Estimates, from a fitted model

# ML-estimated linear thermal expansion coefficient [ppm/K]; ML-estimated mean atomic volume [Å^3]; ML-estimated total thermal conductivity [W/(m K)]
CrFeSi, 11 11.68 10.7
Mo₂NbAlC₂, 8 12.38 15.5
La₄Sn₃O₁₂, 9 13.90 3.97
TiTbF₇, 9 14.41 2.27
PrMgAsS₄, 14 22.8 1.00
Na₆GaAs₃, 28 24.9 1.48
Hf3LaZrN, 7.7 21.1 6.1
Mg₁.₇₆Mn₀.₂₄SiO₄, 9 10.57 4.57
neodymium digermanate (P4₁), 9 13.19 1.93
K2Mg(SeO3)2, 27 15.03 1.79
MoC₂ (R-3m), 5.7 9.30 79
Pd3Sn4, 14 20.2 27.2
Zr₂TeB, 9 18.99 20.6
LiGe₂O₄, 11 11.11 6.0
Zr0.4Sb0.6C0.96, 7.7 16.16 24.4
HfRu₂ (Fd-3m), 7.9 16.01 10.6
VBiWO6 (P-31c), 8 12.53 2.38
Na₀.₉₄Ti₀.₈₆Ni₀.₁₄O₂ (R-3m), 14 10.88 3.16
HfRhIn, 11 18.53 9.1
Na10Sr4ErB3 (Cm), 32 34.3 13.4
Hf₂CN, 6.7 11.98 61
RbCdP, 22 28.3 2.79
K₂CdAg₁₀S₇, 23 21.6 0.304
Cr₃Gd₇O₂₄Te₃, 7.3 12.34 3.43